In place of calculations or measurements, all entries below give a machine-learned model's estimate of what the named method would yield. Some random noise has been added.

For a system consisting of an interstitial Cu atom held at the vacancy-centred S3V cluster in α-germanium, the surrogate HSE06 attachment energy (one extra neutral interstitial joining a neutral cluster, positive if bound) is about 2.21 eV.
Checked the surrogate HSE06 binding energy (positive if they attract) (between neutral defects) for a defect pair of lithium substituting for germanium and a palladium interstitial (Li_Ge–Pd_i) in zinc-blende Si0.5Ge0.5 (F-43m, chemically ordered alloy) and got 3.40 eV.
For a nearest-neighbor Mn_Ge–Pt_Ge pair in zinc blende SiGe (F-43m, no. 216, an ordered alloy), the surrogate HSE06 pair binding energy (neutral defects, isolated defects minus complex) is 0.7 eV.
Surrogate HSE06 binding energy E_b for neutral pair from neutral constituents (energy released on pairing) for a vacancy of Si next to Co on Si's site in diamond cubic Si (Fd-3m): about 2.45 eV.
The short answer is that the surrogate HSE06 capture energy (drop in energy on adding one neutral interstitial to the neutral cluster) for diamond-cubic Ge containing interstitial Fe attached to a monovacancy with three S substituted in its first shell is 2.4 eV.
Within the surrogate HSE06 approximation, the binding energy (positive if they attract) (between neutral defects) for Li on Ge's site next to interstitial Ru in diamond-cubic Ge (Fd-3m) takes the value about 2.47 eV.
Within the surrogate HSE06 approximation, the complex binding energy (energy released on pairing) for neutral pair from neutral constituents for the Mo–Mo complex (Moᵢ–Mo_Si) in diamond cubic Si (Fd-3m, no. 227) takes the value about 2.0 eV.
The surrogate HSE06 interstitial trapping energy (energy before capture minus energy after, neutral charge states throughout) for an interstitial O atom trapped by the vacancy-centred SeV cluster in silicon-I is 2.2 eV.
As for a Pd_{i}-Al_{i} pair in diamond cubic elemental silicon (Fd-3m, no. 227), the binding energy of the complex (neutral pair from neutral constituents, energy cost of separating the pair) with surrogate HSE06 comes out at 0.92 eV.
When a dopant-vacancy complex of composition C2V in diamond cubic Si with one Li atom in an interstitial position attached (remark: all defects neutral) is treated with surrogate HSE06, the incremental interstitial binding energy is about 2.8 eV.
For the pair binding energy for neutral defects (positive means attraction) for Nb_Ge-Cr_Si in zinc-blende Si0.5Ge0.5 (ordered mixed crystal), the surrogate HSE06 value is about 2.4 eV.
For a Cu dopant on a Si site paired with a S dopant on a Si site in zinc blende Si0.5Ge0.5 (ordered alloy phase), the surrogate HSE06 binding energy (energy released on pairing) for neutral defects is about 1.8 eV.
For the binding energy (positive if they attract) (between neutral defects) of substitutional tin next to substitutional calcium (SnSi–CaSi) in elemental silicon, surrogate HSE06 yields about 0.58 eV.
Surrogate HSE06 | a defect pair of substitutional S and a Cu interstitial in elemental silicon-I | binding energy of the complex (neutral pair from neutral constituents, energy cost of separating the pair) | 0.27 eV
With the surrogate HSE06 functional, the cumulative binding energy for a complex of one vacancy and two Ga and one C on adjoining lattice sites in diamond-cubic Ge (Fd-3m) (remark: all defects neutral) works out to about 1.0 eV.
The surrogate HSE06 data give the total association energy (energy released when the vacancy and all dopants come together, all species neutral) for a vacancy with three Be and one Se on neighbouring lattice sites in α-germanium as 4.49 eV.
Using surrogate HSE06, we find that the interstitial trapping energy (energy before capture minus energy after, neutral charge states throughout) for interstitial Ta attached to the Ge2V cluster in diamond cubic Si (Fd-3m) is 3.22 eV.
Using surrogate HSE06, we find that the sequential binding energy (energy with which the preformed neutral cluster holds one further neutral interstitial) for the complex formed when interstitial Na joins the vacancy-centred C2V cluster in Ge (germanium) is about 3.3 eV.
